Estimates for ideal, clean interfaces

| formula | theory | remark | work of separation [J/m²] |
|---|---|---|---|
| ScAs(100) [Fm-3m]/NiSb(10-11) [P6<sub>3</sub>/mmc] junction | ML-predicted r2SCAN+rVV10 | - | 1.65 |
| P63/mcm Sc5Ge3(10-10) on F-43m BeTe(110) | ML-predicted r2SCAN+rVV10 | this method failed a lab check: work of separation | 1.51 |
| ThRh<sub>3</sub>(110) [Pm-3m]/Nb<sub>5</sub>Ge<sub>3</sub>(110) [I4/mcm] junction | ML-predicted r2SCAN+rVV10 | - | 4.82 |
| orthorhombic perovskite-structured NaTaO<sub>3</sub>(010) covered by Ba(110) | ML-predicted r2SCAN+rVV10 | this method failed a lab check: a work of adhesion's change between two substrates | 0.99 |
| CrO<sub>2</sub>(101) [P4<sub>2</sub>/mnm]/TaAs<sub>2</sub>(10-1) [C2/m] junction | ML-predicted r2SCAN+rVV10 | - | 1.68 |
| CuAlO<sub>2</sub>(01-12) [R-3m]/SrF<sub>2</sub>(110) [Fm-3m] junction | ML-predicted r2SCAN+rVV10 | - | 0.84 |
| Li<sub>2</sub>PdO<sub>2</sub>(001) [Immm]/In<sub>6</sub>S<sub>7</sub>(001) [P2<sub>1</sub>/m] junction | ML-predicted r2SCAN+rVV10 | - | 0.63 |
| Mo<sub>5</sub>Ge<sub>3</sub>(100) [I4/mcm]/Nb<sub>4</sub>N<sub>5</sub>(001) [I4/m] junction | ML-predicted r2SCAN+rVV10 | - | 2.03 |
| BaF<sub>2</sub>(110) [Fm-3m]/PtAs<sub>2</sub>(110) [Pa-3] junction | ML-predicted r2SCAN+rVV10 | - | 0.44 |
| TiB<sub>2</sub>(10-12) [P6/mmm]/LuNbO<sub>4</sub>(110) [C2/c] junction | ML-predicted r2SCAN+rVV10 | this method failed a lab check: work of separation | 2.53 |
| CrB(010) [Cmcm]/WP<sub>2</sub>(010) [Cmc2<sub>1</sub>] junction | ML-predicted r2SCAN+rVV10 | - | 3.07 |
| SrO(100) [Fm-3m]/TlCl(100) [Pm-3m] junction | ML-predicted r2SCAN+rVV10 | - | 0.41 |
| ThNi<sub>2</sub>(10-10) [P6/mmm]/Cu(111) [Fm-3m] junction | ML-predicted r2SCAN+rVV10 | - | 3.2 |
| Fm-3m Pd(100) on F-43m AlAs(111)A | ML-predicted r2SCAN+rVV10 | this method failed a lab check: work of separation | 2.76 |
| Al-terminated γ-LiAlO2-structured LiAlO<sub>2</sub>(101) covered by Ti(0001) | ML-predicted r2SCAN+rVV10 | this method failed a lab check: a work of adhesion's change between two substrates | 2.57 |
| Hf<sub>2</sub>Te(100) [C2/m]/MgB<sub>2</sub>(10-11) [P6/mmm] junction | ML-predicted r2SCAN+rVV10 | - | 2.04 |
| Ni<sub>3</sub>Ge(100) [Pm-3m]/WC(10-10) [P-6m2] junction | ML-predicted r2SCAN+rVV10 | - | 5.25 |
| N-terminated δ-MoN-structured MoN(11−20) covered by Rh(111) | ML-predicted r2SCAN+rVV10 | this method has passed no lab check, and failed one on pairs that react | 2.83 |
| Nb<sub>3</sub>Te(110) [Pm-3n]/B<sub>6</sub>As(10-11) [R-3m] junction | ML-predicted r2SCAN+rVV10 | this method failed a lab check: work of separation | 5.15 |
| Si<sub>2</sub>N<sub>2</sub>O(110) [Cmc2<sub>1</sub>]/NaF(100) [Fm-3m] junction | ML-predicted r2SCAN+rVV10 | - | 0.86 |
| IrGe(001) [Pnma]/Pd<sub>3</sub>Te<sub>2</sub>(010) [Cmcm] junction | ML-predicted r2SCAN+rVV10 | - | 2.09 |
| ThNi<sub>2</sub>(10-10) [P6/mmm]/Nb<sub>3</sub>Au(111) [Pm-3n] junction | ML-predicted r2SCAN+rVV10 | - | 4.88 |
| Ni<sub>2</sub>Ge(100) [Pnma]/Ag(100) [Fm-3m] junction | ML-predicted r2SCAN+rVV10 | - | 2.1 |
| P6/mmm YCu5(0001) on F-43m HfPdSn(110) | ML-predicted r2SCAN+rVV10 | this method failed a lab check: work of separation | 3.12 |
| InBi(001) [P4/nmm]/TiSi(110) [Pnma] junction | ML-predicted r2SCAN+rVV10 | - | 1.12 |
| Pd<sub>3</sub>P<sub>2</sub>S<sub>8</sub>(0001) [P-3m1]/CaO<sub>2</sub>H<sub>2</sub>(0001) [P-3m1] junction | ML-predicted r2SCAN+rVV10 | - | 0.13 |
| Fm-3m Pt(111) on I-42d CuInS2(101) | ML-predicted r2SCAN+rVV10 | this method failed a lab check: work of separation | 1.69 |
| HfMo<sub>2</sub>(110) [Fd-3m]/Sc<sub>2</sub>S<sub>3</sub>(001) [Fddd] junction | ML-predicted r2SCAN+rVV10 | this method failed a lab check: work of separation | 2.12 |
| Pnma PtSi(100) on P-62m CaAgP(0001) | ML-predicted r2SCAN+rVV10 | this method failed a lab check: work of separation | 1.7 |
| LiZnN(110) [F-43m]/InAs(110) [F-43m] junction | ML-predicted r2SCAN+rVV10 | - | 0.86 |
| R-3m PdCoO2(01-15) on R-3m MgB9N(0001) | ML-predicted r2SCAN+rVV10 | this method failed a lab check: work of separation | 2.94 |
| Sr<sub>3</sub>Sn<sub>2</sub>O<sub>7</sub>(100) [Cmcm]/Cu<sub>3</sub>TaTe<sub>4</sub>(110) [P-43m] junction | ML-predicted r2SCAN+rVV10 | - | 0.66 |